These calculated values have been blurred a little, so none is exact.

Approximate r²SCAN | a S_O-F_i pair in low quartz (SiO2) | (1+/0) charge transition level above the VBM | about 1.32 eV
What does approximate r2SCAN (VASP, unrelaxed) give for the ΔE_seg (bulk reference) of gallium incorporated interstitially in an amorphous Ti0.50Ge0.50 film contacting Ge (site 1 of sample 1, with 3 titanium and 5 germanium neighbors)? 0.4 eV.
The value we adopt for the approximate r2SCAN with hybrid band edges valence-edge offset (barrier for holes from GaN into Hf0.8Sc0.2O1.38N0.35) of the a-Hf0.8Sc0.2O1.38N0.35/GaN heterojunction (remark: a learned potential made the glass) is about 0.43 eV.
The approximate HSE number for the (0/2-) charge transition level below the CBM of a Si_Hf-Sr_Hf pair in hafnium zirconium oxide HfZrO4 (Pc, No. 7, atomically ordered alloy) (remark: the host may rearrange around Si_Hf–Sr_Hf(0)) is about 3.2 eV.
Based on approximate HSE, the binding energy (neutral defects, energy cost of separating the pair) for a Ca_Hf-In_Hf pair in monoclinic HfO2 (P21/c, No. 14) (remark: the host may rearrange around Ca_Hf–In_Hf(0); the host may rearrange around Ca_Hf(0)) is estimated at about 1.02 eV.
Within the approximate HSE approximation, the (2-/3-) charge transition level below the CBM for a Li_Zn-V_Zn pair in indium gallium zinc oxide InGaZnO4 (P2/m, No. 10, atomically ordered alloy) takes the value 1.7 eV.
The approximate r²SCAN result for the ΔE relative to the closest pair (lowest found, q = 0, d = 4.37 Å) of a Mg_Al-S_N pair in wurtzite AlN is about 0.2 eV.
Approximate HSE puts the ΔE_seg (Si0.5Ge0.5 bulk → interface) for B incorporated on Ge or Si sites at the boundary between the Si0.5Ge0.5 layer and the underlying Si(110) (1.19 × 10¹⁴ atoms per square centimeter) (remark: the alloy is an ordered stand-in) at about 0.13 eV.
Question: For a bilayer with Bi2Te3 on top of SnS2 (remark: this method failed a lab check: barrier for holes), what is the E_v(SnS2) - E_v(Bi2Te3) in approximate r2SCAN+rVV10 with HSE06 band edges? Answer: -1.7 eV.
